Machine-learning estimates, not calculations

crystal & space group & system & functional & remark & result \\
\hline
alpha-quartz GeO2 & P3121 & Cd on Ge's site next to Si on Ge's site & estimated HSE06 & shallow levels aren't counted & (0/−) CTL above the VBM 1.98 eV \\
AlN & P63mc & C migration by the interstitial mechanism, wurtzite, charge +4 & estimated r2SCAN & - & migration barrier 1.88 eV \\
wurtzite BeO & P63mc & migration of the sulfur interstitial, doubly positive & ML-estimated r2SCAN & - & migration barrier 1.84 eV \\
Si & - & copper in an interstitial position paired with fluorine in an interstitial position & surrogate HSE06 & shallow levels aren't counted & (2+/0) CTL below the CBM 0.87 eV \\